Calculated results with some random noise added

According to approximate HSE06, Ca on Ga's site next to Mn on Ga's site in wurtzite GaN [P63mc] has a position of the +1/0 level above the VBM of 0.84 eV.